Machine-learning estimates (not simulated directly)

With ML-r²SCAN+rVV10 with HSE06 band edges, we obtain for the point defect Irᵢ in AgInP₂Se₆ in P3̄1c (in the growth limit that most favours this defect) (remark: further charges may be stable) a midgap formation energy of 2.37 eV. Calculations on Sc vacancy in Sc2O2(TeO3) in P21/c (in the growth that favours it most) with ML-r²SCAN with HSE06 band edges (remark: further charges may be stable) yield a midgap formation energy of 2.25 eV. Calculations on C on As's site in Ga4As3P in P-43m (in the growth that favours it most) with ML-r²SCAN with HSE06 band edges (remark: further charges may be stable) yield a midgap formation energy of 1.30 eV. Calculations on the point defect Oᵢ in hafnium oxide in R3̄m (in the growth limit that most favours this defect) with ML-r²SCAN+rVV10 with HSE06 band edges (remark: further charges may be stable) yield a midgap formation energy of 1.36 eV.